BaZrO3/Ba0.5Pb0.5HfO3 on Ca0.5Pb0.5SnO3(001) | an ML model of a dielectric-dependent hybrid + SOC (remark: this method failed a lab check) | conduction band step from BaZrO3 to Ba0.5Pb0.5HfO3 -0.25 eV
β-(In0.125Ga0.875)2O3/β-AlIn0.25Ga0.75O3 heterojunction, pseudomorphic on β-Al0.25In0.25Ga1.5O3(010) | an ML model of a dielectric-dependent hybrid + SOC (remark: this method failed a lab check) | conduction band step from β-In0.25Ga1.75O3 to β-AlIn0.25Ga0.75O3 0.82 eV
BiSc0.5In0.5O3/Ca0.5Pb0.5Hf0.75Ti0.25O3 heterojunction, pseudomorphic on Sr0.5Pb0.5ZrO3(001) | an ML model of a dielectric-dependent hybrid + SOC (remark: this method failed a lab check) | conduction band step from BiSc0.5In0.5O3 to Ca0.5Pb0.5Hf0.75Ti0.25O3 0.03 eV
LaSc0.25Lu0.75O3/Sr0.5Pb0.5HfO3 heterojunction, pseudomorphic on PrScO3(001) | an ML model of a dielectric-dependent hybrid + SOC (remark: this method failed a lab check) | conduction band step from LaSc0.25Lu0.75O3 to Sr0.5Pb0.5HfO3 -2.03 eV
β-(Al0.25Ga0.75)2O3/β-Al0.75In0.25GaO3 heterojunction, pseudomorphic on β-Al0.75In0.5Ga0.75O3(−201) | an ML model of a dielectric-dependent hybrid + SOC (remark: this method failed a lab check) | conduction band step from β-Al0.5Ga1.5O3 to β-Al0.75In0.25GaO3 0.23 eV
β-Al0.75Ga1.25O3/β-AlGaO3 on β-Al0.5Ga1.5O3(010) | an ML model of a dielectric-dependent hybrid + SOC (remark: this method failed a lab check) | conduction band step from β-Al0.75Ga1.25O3 to β-AlGaO3 0.32 eV
β-AlGaO3/β-Al1.5In0.25Ga0.25O3 heterojunction, pseudomorphic on β-Al1.25Ga0.75O3(001) | an ML model of a dielectric-dependent hybrid + SOC (remark: this method failed a lab check) | conduction band step from β-AlGaO3 to β-Al1.5In0.25Ga0.25O3 -0.12 eV
SrSnO3/YLuO3 on KTaO3(001) | an ML model of a dielectric-dependent hybrid + SOC (remark: this method failed a lab check) | conduction band step from SrSnO3 to YLuO3 3.11 eV
β-AlGaO3/β-(In0.125Ga0.875)2O3 heterojunction, pseudomorphic on β-In0.25Ga1.75O3(010) | an ML model of a dielectric-dependent hybrid + SOC (remark: this method failed a lab check) | conduction band step from β-AlGaO3 to β-In0.25Ga1.75O3 -1.21 eV
SrZr0.25Sn0.75O3/SrHf0.25Ti0.75O3 heterojunction, pseudomorphic on KTa0.5Nb0.5O3(001) | an ML model of a dielectric-dependent hybrid + SOC (remark: this method failed a lab check) | conduction band step from SrZr0.25Sn0.75O3 to SrHf0.25Ti0.75O3 -1.14 eV
β-Al0.75In0.25GaO3/β-Al0.5Ga1.5O3 on β-Al0.25Ga1.75O3(010) | an ML model of a dielectric-dependent hybrid + SOC (remark: this method failed a lab check) | conduction band step from β-Al0.75In0.25GaO3 to β-Al0.5Ga1.5O3 -0.02 eV
NaTaO3/KNbO3 heterojunction, pseudomorphic on SrTiO3(001) | an ML model of a dielectric-dependent hybrid + SOC (remark: this method failed a lab check) | conduction band step from NaTaO3 to KNbO3 -1.17 eV